Approximate values from a learned model for possibly hypothetical materials:

Within ML-r2SCAN, non-crystalline silicon titanium oxynitride (Si₀.₈Ti₀.₂O₁.₂₁₇N₀.₅₂₂) (remark: a learned potential made the glass) is found to have a form. energy of -2.30 eV atom⁻¹.
Cu3 Ga3 Rh1 [P6₃/m] was studied in ML-r2SCAN, where its plasma frequency ωp equals 5.16 eV.
Within ML-r2SCAN+rVV10, TaAl3Ni8Pd [C2/c] is found to have a formation energy of -0.43 eV atom⁻¹.
A (010) slab of lithium digermanate (Li₂Ge₂O₅) [Ccc2] (from the bulk band edges) was studied in ML-r2SCAN, where its ionization potential equals 6.96 eV.
amorphous Si75Hf19Nb6 oxide was studied in ML-r2SCAN+rVV10 (remark: a learned potential made the glass), where its modulus of elasticity in tension equals 67 GPa.
non-crystalline silicon aluminum boron oxynitride (Si₀.₆₆Al₀.₃B₀.₀₄O₁.₅₁₉N₀.₂₀₇) was studied in ML-r2SCAN+rVV10 (remark: a learned potential made the glass), where its energy of formation from the elements equals -2.73 eV atom⁻¹.
Within ML-HSE06, C₈H₄N₁₆O₂ [P2₁/c] is found to have an ion-clamped dielectric constant of 3.04.
non-crystalline Te₀.₇₇La₀.₂₃Ox was studied in an ML model of a learned potential, where its specific mass equals 4.96 g cm⁻³.
Within ML-r2SCAN+U, Cu2FeInO5 [Imma] is found to have an effective mass of electrons of 4.7 m0.
Within an ML model of an optimally tuned hybrid with spin-orbit coupling, Ag1 Ba1 La1 S2 Se1 [Cmcm] is found to have an estimated bandgap energy of 2.95 eV.
Within ML-r2SCAN+rVV10, an isolated In solute atom in 9R copper is found to have a heat of solution with respect to the pure elemental solute of 0.36 eV.
P-3m1 HfS2(0001) on Fm-3m PbF2(111) was studied in ML-r2SCAN+rVV10 (remark: this method failed a lab check), where its work of interfacial separation equals 0.30 J m-2.